{"compound": "Re", "space_group": "P63/mmc", "system": "aluminum dissolved at low concentration", "method": "ML-r²SCAN", "E_sol relative to the pure solute element [eV]": -0.2}
{"compound": "VScSbO6", "space_group": "C2/c", "method": "ML-r²SCAN+U", "E_f [eV atom⁻¹]": -2.6}
{"compound": "Fe3RuNi4Te4", "space_group": "P2/m", "method": "ML-r²SCAN+rVV10", "incompressibility [GPa]": 76}
{"compound": "CuTlO2", "space_group": "R-3m", "system": "Cu migration by the interstitial mechanism, charge: 1, path: the easiest", "method": "ML-r²SCAN on a learned potential's paths", "migration barrier [eV]": 0.3}
{"compound": "SnGa6Fe5Se9S6", "space_group": "P31m", "method": "ML-r²SCAN", "electronic dielectric permittivity εel (r2SCAN meta-GGA)": 8}
{"compound": "Sm4CaSi2GeS3O10", "space_group": "C2/c", "method": "ML-r²SCAN", "hole mass [m_0]": 3}
{"compound": "amorphous Al22.3Ga10.2Nb5.3O62.1", "method": "ML-r²SCAN", "remark": "a learned potential made the glass", "εs": 11}
{"compound": "SnCu2Dy2", "space_group": "Cmmm", "method": "ML-r²SCAN", "plasma frequency [eV]": 4.4}
{"compound": "Hf3Au on an a-HfO2 substrate", "method": "ML-r²SCAN", "remark": "a learned potential made the glass", "work of separation W_sep without relaxation [J m-2]": 3.6}
{"compound": "ZrPbO3", "space_group": "Pbam", "method": "ML-r²SCAN", "remark": "without LO-TO splitting", "highest optical phonon frequency at Γ [cm^-1]": 780}
{"compound": "crystalline VTi on an a-HfO2 substrate", "method": "ML-r²SCAN", "remark": "a learned potential made the glass", "work of separation W_sep without relaxation [J m-2]": 4.3}
{"compound": "Li2NaPS4", "space_group": "I-42m", "system": "S vacancy, at the defect's most favorable μ limit", "method": "ML-r²SCAN+rVV10 with HSE06 band edges", "remark": "further charges may be stable", "E_form (EF at midgap) [eV]": 1.4}
{"compound": "Hg2In2NO", "space_group": "P63/m", "method": "ML-PBEsol", "shear elastic modulus [GPa]": 16}
{"compound": "amorphous Si21.9Sr10.5Mg6.6O60.9", "method": "ML-r²SCAN", "remark": "a learned potential made the glass", "predicted band gap (tail states included) [eV]": 4.3}
{"compound": "Nb4Ta2PdSe12 homobilayer", "method": "ML-r²SCAN+rVV10", "remark": "this method failed a lab check", "work of separation W_sep [J m-2]": 0.36}
{"compound": "La0.5Y0.5Al0.5Ga0.5O3/CaHfxSn1−xO3 (x = 0.25) interface (substrate: PbSnO3(001))", "method": "an ML model of a dielectric-dependent hybrid + SOC", "remark": "this method failed a lab check", "band offset CBM(CaHf0.25Sn0.75O3) − CBM(La0.5Y0.5Al0.5Ga0.5O3) [eV]": -1.5}
{"compound": "cubic AlAs (100) on top of monoclinic HfZrO4 (001) [ferroelectric hafnia (100)]", "method": "ML-r²SCAN+rVV10", "remark": "this method failed a lab check", "W_sep [J m-2]": 1.6}
{"compound": "cubic Dy₂Ir₂O₇", "space_group": "Fd-3m", "system": "Dy–Ir antisite pair, charge: 0", "method": "ML-r²SCAN", "ΔE for site exchange of a nearby atom pair [eV]": 3.3}
{"compound": "Al3PS3", "space_group": "R3m", "method": "ML-r²SCAN+rVV10", "shear elastic modulus [GPa]": 37}
{"compound": "AlSr2PSe2S4", "space_group": "P-1", "method": "ML-r²SCAN+rVV10", "hole mass [m_0]": 1.5}
{"compound": "Cu4Hf7S16", "space_group": "R3m", "method": "ML-r²SCAN", "high-frequency dielectric constant ε∞": 9}
{"compound": "V3Sr3RbCs2Se12", "space_group": "Imm2", "method": "ML-r²SCAN+rVV10", "electron effective mass [m_0]": 3}
{"compound": "β-(AlxIn1−x)2O3 (x = 0.75)/β-Al0.25In0.25Ga1.5O3 interface (substrate: β-Ga2O3(001))", "method": "an ML model of a dielectric-dependent hybrid + SOC", "remark": "this method failed a lab check", "band offset CBM(β-Al0.25In0.25Ga1.5O3) − CBM(β-Al1.5In0.5O3) [eV]": -0.8}
{"compound": "P-3m1 MgAl2C2(10-11) on Pm-3m Ti3InN(110)", "method": "ML-r²SCAN+rVV10", "remark": "this method failed a lab check", "W_sep [J m-2]": 3.0}